Task: estimate the ML-r2SCAN+rVV10 result for amorphous Te57Lu43 oxide (remark: a learned potential made the glass).
Answer: volumetric mass density 6.70 g/cc

Q: What does ML-r²SCAN give for a-Zr0.63Ni0.23N0.08Cu0.06 (remark: a learned potential made the glass)?
A: The volumetric mass density is 7.02 g/cc.

Task: estimate the ML-r2SCAN+rVV10 result for amorphous silicon aluminum zirconium oxynitride (Al/(Si+Al+Zr) = 0.15, Zr/(Si+Al+Zr) = 0.13, N/(N+O) = 0.5) (remark: a learned potential made the glass).
Answer: volumetric mass density 3.23 g/cc

Task: estimate the ML-r2SCAN+rVV10 result for a-Se0.56Te0.34Si0.06Ge0.04 (remark: a learned potential made the glass).
Answer: volumetric mass density 4.70 g/cc

Task: estimate the ML-r2SCAN+rVV10 result for a-S0.38Te0.38Ga0.15Se0.09 (remark: a learned potential made the glass).
Answer: volumetric mass density 4.46 g/cc

Q: What does ML-r2SCAN+rVV10 give for a-Zr0.85Si0.15Ox (remark: a learned potential made the glass)?
A: The volumetric mass density is 5.05 g/cc.

Q: What does ML-r2SCAN+rVV10 give for a-Ge0.39Te0.35Ga0.16Sb0.1 (remark: a learned potential made the glass)?
A: The volumetric mass density is 5.48 g/cc.

Q: What does ML-r2SCAN+rVV10 give for a-Al0.46Ca0.32Hf0.22O1.45 (remark: a learned potential made the glass)?
A: The volumetric mass density is 4.61 g/cc.

Task: estimate the ML-r2SCAN+rVV10 result for a-La0.72Si0.22Al0.06O1.61 (remark: a learned potential made the glass).
Answer: volumetric mass density 5.51 g/cc

Q: What does ML-r2SCAN+rVV10 give for a-Ta0.81Hf0.12Al0.07O2.37 (remark: a learned potential made the glass)?
A: The volumetric mass density is 7.50 g/cc.

Task: estimate the ML-r²SCAN result for amorphous Fe0.83B0.1Cr0.07 alloy (remark: a learned potential made the glass).
Answer: volumetric mass density 7.42 g/cc

Q: What does ML-r2SCAN+rVV10 give for a-Se0.73Si0.17Ge0.1 (remark: a learned potential made the glass)?
A: The volumetric mass density is 3.67 g/cc.

Task: estimate the ML-r2SCAN+rVV10 result for ZnO/TiO2-doped GeO2 glass (15 mol% ZnO and 7 mol% TiO2) (remark: a learned potential made the glass).
Answer: volumetric mass density 4.01 g/cc

Task: estimate the ML-r2SCAN+rVV10 result for amorphous Ge21Te34S45 (remark: a learned potential made the glass).
Answer: volumetric mass density 3.92 g/cc

Task: estimate the ML-r2SCAN+rVV10 result for a-Zr0.76Ti0.24Ox (remark: a learned potential made the glass).
Answer: volumetric mass density 5.18 g/cc

Q: What does ML-r2SCAN+rVV10 give for amorphous aluminum hafnium tungsten oxynitride (Hf/(Al+Hf+W) = 0.31, W/(Al+Hf+W) = 0.28, N/(N+O) = 0.05) (remark: a learned potential made the glass)?
A: The volumetric mass density is 6.26 g/cc.

Task: estimate the ML-r2SCAN+rVV10 result for amorphous lanthanum calcium oxynitride (Ca/(La+Ca) = 0.18, N/(N+O) = 0.29) (remark: a learned potential made the glass).
Answer: volumetric mass density 5.62 g/cc

Task: estimate the ML-r2SCAN+rVV10 result for amorphous hafnium lutetium silicon oxynitride (Lu/(Hf+Lu+Si) = 0.37, Si/(Hf+Lu+Si) = 0.11, N/(N+O) = 0.5) (remark: a learned potential made the glass).
Answer: volumetric mass density 9.25 g/cc

Q: What does ML-r2SCAN+rVV10 give for a-Zr0.58Ga0.32Sr0.1O1.74 (remark: a learned potential made the glass)?
A: The volumetric mass density is 5.22 g/cc.

Q: What does ML-r2SCAN+rVV10 give for a-Si0.6Ti0.24La0.16O1.92 (remark: a learned potential made the glass)?
A: The volumetric mass density is 3.34 g/cc.

Task: estimate the ML-r2SCAN+rVV10 result for a-Ti0.4Ta0.22Al0.19Zn0.19O1.82 (remark: a learned potential made the glass).
Answer: volumetric mass density 5.26 g/cc

Q: What does ML-r2SCAN+rVV10 give for a-Mg0.46Al0.45Ti0.09O1.32 (remark: a learned potential made the glass)?
A: The volumetric mass density is 3.10 g/cc.

Q: What does ML-r2SCAN+rVV10 give for a-Ta0.76Ge0.24O2.38 (remark: a learned potential made the glass)?
A: The volumetric mass density is 6.69 g/cc.

Task: estimate the ML-r2SCAN+rVV10 result for a-Zr0.76Nb0.18Te0.06O2.09 (remark: a learned potential made the glass).
Answer: volumetric mass density 5.37 g/cc

Task: estimate the ML-r2SCAN+rVV10 result for a-Ta0.53Bi0.24Si0.23O2.15 (remark: a learned potential made the glass).
Answer: volumetric mass density 6.74 g/cc

Task: estimate the ML-r2SCAN+rVV10 result for amorphous aluminum boron oxynitride (B/(Al+B) = 0.34, N/(N+O) = 0.29) (remark: a learned potential made the glass).
Answer: volumetric mass density 2.79 g/cc

Q: What does ML-r2SCAN+rVV10 give for a-Te0.52Sb0.33Sc0.15 (remark: a learned potential made the glass)?
A: The volumetric mass density is 5.50 g/cc.

Task: estimate the ML-r²SCAN result for amorphous Fe0.58Co0.29B0.1Zr0.03 alloy (remark: a learned potential made the glass).
Answer: volumetric mass density 7.79 g/cc

Task: estimate the ML-r²SCAN result for amorphous Ti0.69Ta0.17Nb0.14 alloy (remark: a learned potential made the glass).
Answer: volumetric mass density 7.23 g/cc

Task: estimate the ML-r²SCAN result for amorphous Zr76B16P8 (remark: a learned potential made the glass).
Answer: volumetric mass density 6.22 g/cc

Task: estimate the ML-r2SCAN+rVV10 result for a-Sn0.75In0.1Hf0.09W0.06O2.01 (remark: a learned potential made the glass).
Answer: volumetric mass density 6.89 g/cc

Q: What does ML-r2SCAN+rVV10 give for a-Mg0.35Zr0.31Hf0.24Zn0.1O1.55 (remark: a learned potential made the glass)?
A: The volumetric mass density is 6.00 g/cc.